Values estimated by a neural network for possibly hypothetical materials.

We ran ML-DFT-HSE06 on the (11-1) surface of Zn2Ge6ClF15 [C2/c] (from the bulk band edges) and found that its ionization energy is 7.49 eV.
When Ac3Mg2TcO9 [P-3m1] is calculated with ML-DFT-HSE06, the estimated band gap is 1.22 eV.
When a (011)-oriented Ba2GeO4 surface [Pnma] is calculated with ML-r²SCAN+rVV10, the surface energy is 0.90 J/m².
We ran ML-DFT-r2SCAN on a Mg3Ba/a-Al2O3 gate stack, interfacial oxygen 2 nm⁻² (remark: a learned potential made the glass; this method failed a lab check) and found that its effective work function is 3.21 eV.
When aluminum in iridium at 600 K is calculated with ML-DFT-r2SCAN, the free energy of segregation to grain boundaries is -0.24 eV.
We ran ML-r²SCAN with hybrid band edges on GaN covered by a-Sc0.8Ti0.2O1.6 (remark: a learned potential made the glass; this method failed a lab check) and found that its electron barrier is 1.39 eV.
When a (210)-oriented NdMnIr2 surface [P4/mmm] is calculated with ML-DFT-r2SCAN, the surface energy is 1.48 J/m².
When an isolated Sr impurity in Nb [Pm-3n] is calculated with ML-DFT-r2SCAN, the heat of solution from its element is 3.26 eV.
We ran ML-DFT-HSE06 on NaTlIn2Se4 [P21/m] and found that its estimated band gap is 1.33 eV.
We ran ML-HSE06+SOC on In0.1875Ga0.8125As/In0.125Al0.6875Ga0.1875As0.875P0.125 on GaAs(001) (remark: this method failed a lab check) and found that its electron barrier from the first layer into the second is 0.41 eV.
We ran ML-DFT-r2SCAN on IrPt6ZnSi4 [P-43m] and found that its bulk modulus is 223 GPa.
We ran ML-r²SCAN+rVV10 on a (100)-oriented Ba2VSe4 surface [I-4] (from the bulk band edges) and found that its ionization energy is 4.60 eV.
We ran ML-DFT-r2SCAN on an isolated Te impurity in Au [Fm-3m] and found that its heat of solution from its element is 0.92 eV.
We ran ML-DFT-r2SCAN on a TiCu/a-HfSiO4 gate stack (remark: a learned potential made the glass) and found that its unrelaxed work of separation is 2.20 J/m².
When amorphous Tb0.8Hf0.2O1.37N0.15 on 4H-SiC is calculated with ML-r²SCAN with hybrid band edges (remark: a learned potential made the glass; this method failed a lab check; 4f levels left out), the electron barrier is 0.07 eV.
When a crystalline ZrVC2/a-SiO2 gate stack is calculated with ML-DFT-r2SCAN (remark: a learned potential made the glass; this method failed a lab check), the effective work function is 4.02 eV.
When a (113)-oriented Cs3KSm2Ag2F12 surface [P4/mmm] (from the bulk band edges) is calculated with ML-r²SCAN+U (remark: 4f levels left out), the ionization energy is 5.20 eV.
When a (118)-oriented Zr7SnSb2 surface [I4/mmm] is calculated with ML-DFT-r2SCAN, the work function is 3.68 eV.
When an amorphous SiO2–HfO2 dielectric stack incorporating a layer of Ta–Ag–O with cation fractions of 75% Ta and 25% Ag is calculated with ML-DFT-r2SCAN (remark: a learned potential made the glass; this method failed a lab check; the HfO2 is largely crystalline), the threshold shift is -0.496 V.
We ran ML-DFT-HSE06 on In3Pa2Cl9 [P21] and found that its electronic permittivity is 3.95.
When an isolated Mg impurity in fcc Al is calculated with ML-DFT-r2SCAN, the heat of solution from its element is 0.29 eV.
We ran ML-r²SCAN+rVV10 on amorphous aluminum-germanium-arsenic-sulfur (33 at.% Al, 12 at.% Ge, 4 at.% As and 51 at.% S) (remark: a learned potential made the glass) and found that its Young's modulus is 47.2 GPa.
When β-AlIn0.25Ga0.75O3/β-Ga2O3 on β-In0.25Ga1.75O3(−201) is calculated with an ML model of a dielectric-dependent hybrid+SOC (remark: this method failed a lab check), the hole barrier from the first layer into the second is -0.08 eV.
We ran ML-r²SCAN+rVV10 on LiLa3Te4 [Pm-3m] and found that its estimated band gap is 0.00 eV.
When a Si3N4 (10-10) (P63/m)/As2SO6 (001) (P21212) stack is calculated with ML-r²SCAN+rVV10 with HSE06 band edges, the valence offset (film less substrate) is 0.82 eV.
We ran ML-r²SCAN+rVV10 on La10GeBiC2N2 [Cmmm] and found that its bulk modulus is 65 GPa.
We ran an ML model of the study of adsorption in HSE06 (starting from r²SCAN's structures) on the (11-3) surface of Ca2CrMoO6 [P21/c] and found that its adsorption energy of OH by HSE06 is -1.15 eV.
When amorphous Al88Ta5Hf4La3 oxide is calculated with ML-r²SCAN with HSE06's shift (remark: a learned potential made the glass; this method failed a lab check), the estimated Tauc gap is 5.66 eV.
When Gd3Si5 on 4H-SiC(000-1) is calculated with ML-r²SCAN with HSE06 band edges (remark: this method failed a lab check; 4f levels left out), the electron barrier is 2.33 eV.
When Sb3Cu on amorphous Al2O3 is calculated with ML-DFT-r2SCAN (remark: a learned potential made the glass; this method failed a lab check), the effective work function is 4.62 eV.
When the ZnF2 (101) (P42/mnm)/TbMg (110) (Pm-3m) interface, fit 2 is calculated with ML-r²SCAN+rVV10 (remark: this method failed a lab check), the work of separation is 3.03 J/m².
When VCu3P2 [C2/m] is calculated with ML-r²SCAN+rVV10, the estimated band gap is 0.00 eV.